{"compound": "monoclinic Ag₂MnSSe₅Si", "space_group": "Pc", "method": "ML-HSE06", "predicted band gap Eg [eV]": 0.03}